Estimated by a model fitted to DFT

ML-predicted r²SCAN+rVV10 predicts that a Fm$\bar{3}$m ScAs(100)/Pm$\bar{3}$m HfRu(110) junction has a work of interfacial separation of 2.4 J/m².
ML-predicted r²SCAN+rVV10 predicts that I4/mmm TiGa3(112) on P63/mmc Ti(0001) has a work of interfacial separation of 4.02 J/m².
ML-predicted r²SCAN+rVV10 gives a Fm$\bar{3}$m Al(111)/Fm$\bar{3}$m Co$_{2}$MnSi(211) junction a work of interfacial separation of 3.36 J/m².
ML-predicted r²SCAN+rVV10 predicts that a R$\bar{3}$c LaAlO$_{3}$(11$\bar{2}$0)/I4$_{1}$/amd TiO$_{2}$(101) junction has a work of interfacial separation of 1.43 J/m².
ML-predicted r²SCAN+rVV10 predicts that Cmcm NaAlF4(010) on Ia-3 Lu2O3(110) has a work of interfacial separation of 1.28 J/m².
ML-predicted r²SCAN+rVV10 predicts that a P6$_{3}$/mmc Re(10$\bar{1}$0)/Pnma BaCO$_{3}$(100) junction (remark: this method failed a lab check: work of separation) has a work of interfacial separation of 1.08 J/m².
ML-predicted r²SCAN+rVV10 gives a Cmcm HfSi$_{2}$(001)/P6$_{3}$/mmc GaSe(0001) junction (remark: this method failed a lab check: work of separation) a work of interfacial separation of 0.36 J/m².